At the ML-r2SCAN level, B8 Mo4 Sc3 Y2 (#8) shows an interband imaginary permittivity ε″ at 1.5 eV of 21.7.
At the ML-r²SCAN+rVV10 level, PtIr2Se6 (C2/m) shows an interband imaginary permittivity ε″ at 1.5 eV of 12.4.
At the ML-r2SCAN level, La2MnZn2In6Co (C2) shows an interband imaginary permittivity ε″ at 1.5 eV of 33.1.
At the ML-r2SCAN level, Cu3 Ni1 Si2 (#194) shows an interband imaginary permittivity ε″ at 1.5 eV of 23.3.
At the ML-r²SCAN+rVV10 level, S1 Se1 Te1 Zr1 (#11) shows an interband imaginary permittivity ε″ at 1.5 eV of 8.8.
According to ML-r2SCAN, Ba3TaB24 (P4/mmm) has an interband imaginary permittivity ε″ at 1.5 eV of 2.18.
At the ML-r2SCAN level, La2MgSi6 (P6/mmm) shows an interband imaginary permittivity ε″ at 1.5 eV of 24.9.
According to ML-r2SCAN, Al1 Ga1 La1 Pd2 (#119) has an interband imaginary permittivity ε″ at 1.5 eV of 16.2.
According to ML-r2SCAN, Au2 La2 Zn15 (#166) has an interband imaginary permittivity ε″ at 1.5 eV of 30.6.
At the ML-r2SCAN level, Al2Ge (P21/m) shows an interband imaginary permittivity ε″ at 1.5 eV of 49.3.
According to ML-r2SCAN, Ba1 Sn2 Zn1 (#166) has an interband imaginary permittivity ε″ at 1.5 eV of 20.6.
At the ML-r2SCAN level, Ca1 Ni1 (#221) shows an interband imaginary permittivity ε″ at 1.5 eV of 17.6.
At the ML-r2SCAN level, N2 Ta1 Zr1 (#194) shows an interband imaginary permittivity ε″ at 1.5 eV of 11.5.
According to ML-r2SCAN, Sc2PdP3 (C2/m) has an interband imaginary permittivity ε″ at 1.5 eV of 17.6.
According to ML-r2SCAN, Cu3 Sr2 Zn1 (#69) has an interband imaginary permittivity ε″ at 1.5 eV of 14.7.
According to ML-r2SCAN, Ge5 Ru3 Tm2 (#72) has an interband imaginary permittivity ε″ at 1.5 eV of 18.2.
According to ML-r2SCAN, Cu2 Mn1 S3 (#99) has an interband imaginary permittivity ε″ at 1.5 eV of 2.58.
At the ML-r2SCAN level, Be1 Nb2 Si1 (#11) shows an interband imaginary permittivity ε″ at 1.5 eV of 25.2.
According to ML-r2SCAN, Ge1 Hf5 Sb3 (#193) has an interband imaginary permittivity ε″ at 1.5 eV of 27.8.
At the ML-r2SCAN level, Ge1 Mg2 Rh6 (#12) shows an interband imaginary permittivity ε″ at 1.5 eV of 40.0.
According to ML-r2SCAN, B1 Pd2 Rh4 Sn2 (#139) has an interband imaginary permittivity ε″ at 1.5 eV of 45.9.
At the ML-r²SCAN+rVV10 level, AlSnS2 (I4/mcm) shows an interband imaginary permittivity ε″ at 1.5 eV of 3.09.
At the ML-r2SCAN level, Al1 Cu1 Zn1 (#44) shows an interband imaginary permittivity ε″ at 1.5 eV of 39.5.
At the ML-r2SCAN level, As1 Cu1 Y2 (#38) shows an interband imaginary permittivity ε″ at 1.5 eV of 12.0.
According to ML-r2SCAN, Au1 Ga1 Ti2 (#123) has an interband imaginary permittivity ε″ at 1.5 eV of 19.3.
According to ML-r2SCAN, Au3 Ba3 Ga2 (#57) has an interband imaginary permittivity ε″ at 1.5 eV of 20.5.
According to ML-r2SCAN, Rh2 Sc3 Ta3 (#25) has an interband imaginary permittivity ε″ at 1.5 eV of 33.5.
At the ML-r²SCAN+rVV10 level, As1 Sb2 Sc3 (#164) shows an interband imaginary permittivity ε″ at 1.5 eV of 15.7.
At the ML-r2SCAN level, Cr1 Ga1 Rh2 (#216) shows an interband imaginary permittivity ε″ at 1.5 eV of 34.4.
At the ML-r2SCAN level, Ac8 C5 S10 Te3 Y12 Zr2 (#174) shows an interband imaginary permittivity ε″ at 1.5 eV of 10.7.
According to ML-r2SCAN, Cr2 Cu2 Ni1 Ru2 Zn1 (#216) has an interband imaginary permittivity ε″ at 1.5 eV of 43.1.
At the ML-r2SCAN level, V3Cr5Fe5Mo2Rh3 (Cmce) shows an interband imaginary permittivity ε″ at 1.5 eV of 42.1.